Surrogate-model predictions

With estimated r2SCAN+rVV10, we obtain for CuSe2 (001) on top of Ag3Sn (001) a W_sep of 1.2 J/m^2.
With estimated r2SCAN+rVV10, we obtain for Ni (110) on top of ScTaO4 (010) (remark: this method failed a lab check: work of separation) a W_sep of 1.5 J/m^2.
With estimated r2SCAN+rVV10, we obtain for Li3TaO4 (001) on top of Ba2In2O5 (100) a W_sep of 1.7 J/m^2.
With estimated r2SCAN+rVV10, we obtain for TiSi (110) on top of GaF3 (01-12) (remark: this method failed a lab check: work of separation) a W_sep of 1.2 J/m^2.
Calculations on PdTe (0001) on top of BeO (11-20) with estimated r2SCAN+rVV10 (remark: this method failed a lab check: work of separation) yield a W_sep of 0.4 J/m^2.
With estimated r2SCAN+rVV10, we obtain for Ag (110) on top of Rb2ZnCl4 (001) (remark: this method failed a lab check: work of separation) a W_sep of 0.4 J/m^2.
With estimated r2SCAN+rVV10, we obtain for P42/mnm RuO2(100) on C2/m NbAs2(001) a W_sep of 3.2 J/m^2.
With estimated r2SCAN+rVV10, we obtain for InAs (110) on top of Pb3O4 (100) a W_sep of 0.7 J/m^2.
With estimated r2SCAN+rVV10, we obtain for Zr5Te4 (110) on top of K (110) a W_sep of 0.5 J/m^2.
Calculations on Ni5Ge3 (100) on top of HfRu (100) with estimated r2SCAN+rVV10 yield a W_sep of 4.9 J/m^2.
Calculations on Cu2GeTe3 (121) on top of SrGa4O7 (100) with estimated r2SCAN+rVV10 (remark: this method failed a lab check: work of separation) yield a W_sep of 1 J/m^2.
Calculations on YAg (111) on top of Co2FeGa (111) with estimated r2SCAN+rVV10 yield a W_sep of 3.5 J/m^2.